tetragonal TiAl(101) covered by orthorhombic YF₃(111) by ML-r²SCAN+rVV10 (remark: this method failed a lab check) -> work of separation 1.31 J/m²